# A fitted model's guesses for real and hypothetical materials (not simulated directly)

## LaPO$_{4}$(010)–Pd(111) interface
ML-r2SCAN+rVV10 results
remark: this method failed a lab check
work of separation: 0.7 J/m²

## B$_{2}$MoS$_{4}$O$_{2}$ (space group R$\bar{3}$)
ML-r2SCAN results
static permittivity: 8

## TaNi3 on O-terminated diamond(111)
ML-r2SCAN results
interface energy: -3.5 J/m²

## AlGaO$_{3}$ on GaN
ML-r2SCAN with hybrid band edges results
remark: a learned potential made the glass; this method failed a lab check
electron barrier: 1.3 eV

## Co$_{2}$FeHg$_{2}$ (space group I4/mmm)
ML-r2SCAN results
predicted band gap: 0.0 eV

## FeWO$_{4}$(010) surface (space group P2/c), from the bulk band edges
ML-HSE06 results
ionization potential: 5.8 eV

## amorphous Ta81Co19 oxide
ML-r2SCAN+rVV10 results
remark: a learned potential made the glass
formation energy: -2.9 eV/atom

## PdPt$_{2}$Cu (space group Cmmm), neutral Pt monovacancy, Pt-rich
ML-r2SCAN results
defect formation energy: 1.4 eV

## film of crystalline V$_{3}$Nb on Al$_{2}$O$_{3}$, with 2 O/nm² at the interface
ML-r2SCAN results
remark: a learned potential made the glass
unrelaxed work of separation: 3.0 J/m²

## AuZn(110)/Li$_{3}$TaO$_{4}$(001)
ML-r2SCAN+rVV10 results
remark: this method failed a lab check
work of separation: 0.8 J/m²

## amorphous Lu0.6Y0.4O1.5 on monolayer MoS2
ML-r2SCAN with hybrid band edges results
remark: a learned potential made the glass; this method failed a lab check
electron barrier: 3.4 eV

## LiScO$_{2}$ (space group R$\bar{3}$m)
ML-r2SCANh results
electronic permittivity: 3.7

## film of Y$_{3}$Nb on Al$_{2}$O$_{3}$
ML-r2SCAN results
remark: a learned potential made the glass
unrelaxed work of separation: 3.9 J/m²

## SiAlON glass (25.3 at.% Si, 11.4 at.% Al, 54.4 at.% O and 8.9 at.% N)
ML-r2SCAN+rVV10 results
remark: a learned potential made the glass
formation energy: -2.7 eV/atom

## Mg$_{7}$Re$_{7}$Ir$_{7}$Rh$_{5}$ (space group Pmma)
ML-r2SCAN results
resistivity at 300 K: 27 μΩ cm

## BaYBS$_{4}$ (space group P2$_{1}$/m)
ML-HSE06 results
predicted band gap: 2.8 eV